These calculated values have been blurred a little, so none is exact.

Note that the approximate HSE06 + spin-orbit coupling ΔE$_c$ (GaAs$_{0.4375}$Sb$_{0.5625}$ relative to In$_{0.5}$Al$_{0.5}$As) for Al$_{0.5}$In$_{0.5}$As/GaSb$_{0.5625}$As$_{0.4375}$, (110) orientation, at the in-plane lattice constant of InP is -0.05 eV.
The approximate dielectric-dependent hybrid + spin-orbit coupling ΔE$_c$ (β-AlGaO$_3$ relative to β-Al$_{0.25}$Ga$_{1.75}$O$_3$) for β-Al0.25Ga1.75O3/β-AlGaO3 on β-Al1.25Ga0.75O3(001) is about 0.8 eV.
With the approximate HSE06 + spin-orbit coupling functional, the ΔE$_c$ (In$_{0.125}$Al$_{0.4375}$Ga$_{0.4375}$P relative to In$_{0.625}$Ga$_{0.375}$As$_{0.0625}$P$_{0.9375}$) for In$_{0.625}$Ga$_{0.375}$As$_{0.0625}$P$_{0.9375}$/In$_{0.125}$Al$_{0.4375}$Ga$_{0.4375}$P, (001) orientation, at the in-plane lattice constant of AlAs$_{0.5625}$P$_{0.4375}$ works out to 0.18 eV.
Within the approximate HSE06 + spin-orbit coupling approximation, the ΔE$_c$ (Al$_{0.5}$Ga$_{0.5}$N relative to In$_{0.0625}$Al$_{0.9375}$N) for Al$_{0.9375}$In$_{0.0625}$N/Ga$_{0.5}$Al$_{0.5}$N, (0001) orientation, at the in-plane lattice constant of AlN takes the value -0.35 eV.
For AlSb$_{0.6875}$As$_{0.3125}$/InAs, (001) orientation, at the in-plane lattice constant of InP, approximate HSE06 + spin-orbit coupling gives the ΔE$_c$ (InAs relative to AlAs$_{0.3125}$Sb$_{0.6875}$) as -0.94 eV.
For β-Ga$_2$O$_3$/β-AlGaO$_3$, (001) orientation, at the in-plane lattice constant of β-Al$_{1.25}$In$_{0.25}$Ga$_{0.5}$O$_3$, the approximate dielectric-dependent hybrid + spin-orbit coupling ΔE$_c$ (β-AlGaO$_3$ relative to β-Ga$_2$O$_3$) is about 1.0 eV.
In the approximate HSE06 + spin-orbit coupling description of AlP$_{0.5}$As$_{0.5}$/GaP$_{0.125}$As$_{0.875}$, (001) orientation, at the in-plane lattice constant of GaAs$_{0.6875}$P$_{0.3125}$, the ΔE$_c$ (GaAs$_{0.875}$P$_{0.125}$ relative to AlAs$_{0.5}$P$_{0.5}$) is 0.2 eV.
Checked the approximate HSE06 + spin-orbit coupling ΔE$_c$ (AlN relative to Al$_{0.8125}$Ga$_{0.1875}$N) for Ga$_{0.1875}$Al$_{0.8125}$N/AlN, (0001) orientation, at the in-plane lattice constant of Al$_{0.5}$Ga$_{0.5}$N and got about 0.43 eV.
For LaInO$_3$/BaTi$_{0.75}$Zr$_{0.25}$O$_3$, (001) orientation, at the in-plane lattice constant of Ba$_{0.5}$Pb$_{0.5}$SnO$_3$ (remark: this method failed a lab check: barrier for electrons), the approximate dielectric-dependent hybrid + spin-orbit coupling ΔE$_c$ (BaZr$_{0.25}$Ti$_{0.75}$O$_3$ relative to LaInO$_3$) is about -1.59 eV.
This section concerns GaSb$_{0.625}$As$_{0.375}$/Al$_{0.8125}$Ga$_{0.1875}$As$_{0.5}$Sb$_{0.5}$, (001) orientation, at the in-plane lattice constant of InP, whose ΔE$_c$ (Al$_{0.8125}$Ga$_{0.1875}$As$_{0.5}$Sb$_{0.5}$ relative to GaAs$_{0.375}$Sb$_{0.625}$) in approximate HSE06 + spin-orbit coupling is about 0.5 eV.
Approximate HSE06 + spin-orbit coupling | In0.0625Al0.9375As0.1875Sb0.8125/Al0.1875Ga0.8125As0.9375Sb0.0625 on InP(001) | ΔE$_c$ (Al$_{0.1875}$Ga$_{0.8125}$As$_{0.9375}$Sb$_{0.0625}$ relative to In$_{0.0625}$Al$_{0.9375}$As$_{0.1875}$Sb$_{0.8125}$) | about -0.60 eV
For β-Ga2O3/β-Al1.25Ga0.75O3 on β-Al1.25Ga0.75O3(010), we find the approximate dielectric-dependent hybrid + spin-orbit coupling ΔE$_c$ (β-Al$_{1.25}$Ga$_{0.75}$O$_3$ relative to β-Ga$_2$O$_3$) to be about 1.53 eV.
The approximate HSE06 + spin-orbit coupling prediction for the ΔE$_c$ (AlP relative to In$_{0.125}$Ga$_{0.875}$As$_{0.0625}$P$_{0.9375}$) of In$_{0.125}$Ga$_{0.875}$As$_{0.0625}$P$_{0.9375}$/AlP, (001) orientation, at the in-plane lattice constant of Al$_{0.75}$Ga$_{0.25}$P is about -0.2 eV.
Using approximate HSE06 + spin-orbit coupling, we find that the ΔE$_c$ (In$_{0.375}$Ga$_{0.625}$P relative to Al$_{0.125}$Ga$_{0.875}$As) for Al0.125Ga0.875As/In0.375Ga0.625P on GaAs(001) is about 0.0 eV.
Note that the approximate HSE06 + spin-orbit coupling ΔE$_c$ (AlAs$_{0.5}$Sb$_{0.5}$ relative to GaAs$_{0.5}$Sb$_{0.5}$) for GaAs0.5Sb0.5/AlAs0.5Sb0.5 on GaP0.3125Sb0.6875(001) is about 0.27 eV.
Q: What is the approximate HSE06 + spin-orbit coupling ΔE$_c$ (In$_{0.1875}$Al$_{0.6875}$Ga$_{0.125}$N relative to Al$_{0.3125}$Ga$_{0.6875}$N) for Ga$_{0.6875}$Al$_{0.3125}$N/In$_{0.1875}$Al$_{0.6875}$Ga$_{0.125}$N, (0001) orientation, at the in-plane lattice constant of ZnO? A: 0.0 eV.
When Al$_{0.4375}$Ga$_{0.5625}$As$_{0.0625}$Sb$_{0.9375}$/AlSb, (110) orientation, at the in-plane lattice constant of GaSb is treated with approximate HSE06 + spin-orbit coupling, the ΔE$_c$ (AlSb relative to Al$_{0.4375}$Ga$_{0.5625}$As$_{0.0625}$Sb$_{0.9375}$) is about 0.01 eV.
